Crystal & Space group & System & Method & Remark & Result \\
\hline
BaLa5Ga3 & I4/mmm & - & ML-r2SCAN & - & estimated bandgap 0.00 eV \\
monoclinic Sc12Cr7P10N & C2/m, monoclinic & - & ML-r2SCAN & - & Drude plasma frequency 1.39 eV \\
orthorhombic SrMg3F8 & I222, orthorhombic & - & ML-r2SCAN & - & G-modulus 33.3 GPa \\
tetragonal Y2Zn2SnSe5S2 & I-4m2, tetragonal & - & ML-r2SCAN+rVV10 & - & hole effective mass m_p* 0.84 mₑ \\
orthorhombic CdHfO3·H2O & Amm2, orthorhombic & - & ML-r2SCAN+rVV10 & - & m_e* 0.41 mₑ \\
monolayer GaTe on Ta(100) & - & - & ML-r2SCAN+rVV10 & - & work of separation without relaxation 4.34 J/m2 \\
triclinic Cu4B4TeSe7 & P1, triclinic & - & ML-r2SCAN & - & hole effective mass m_p* 0.64 mₑ \\
monoclinic Y6As2Se & C2/m, monoclinic & (310) surface plane & ML-RPBE & - & ΔE_N (RPBE) -3.26 eV \\
monoclinic Y5NiI5 & C2/m, monoclinic & - & ML-HSE06 & - & enthalpy of formation -1.19 eV/atom \\
CsNa3CeCdSe6 & Cm & (010) surface & ML-r2SCAN+rVV10 & - & ionization potential (IP) 4.43 eV \\
tetragonal BaRu2O6 & P4_2/mnm, tetragonal & (111) surface plane, from the bulk band edges & ML-r2SCAN & - & ionization potential (IP) 5.35 eV \\
cubic indium nitride & Fm-3m, cubic & In-on-N antisite defect & ML-HSE06 & further charges may be stable & trap level E_t − E_v (+1/0) 0.94 eV \\